## K2HfI6 (space group C2/m), (20-1) surface, from the bulk band edges
ML-r2SCAN+rVV10 results
valence band maximum below the vacuum level: 6.09 eV